Approximate values from a learned model for possibly hypothetical materials (not simulated directly)

We ran ML-HSE06+D3 on AuSiTe2 [I-42d] and found that its predicted energy band gap is 0.10 eV.

When Ru$_{2}$Re$_{9}$WB$_{3}$ [P-62m, hexagonal] is calculated with ML-HSE06, the predicted energy band gap is 0.00 eV.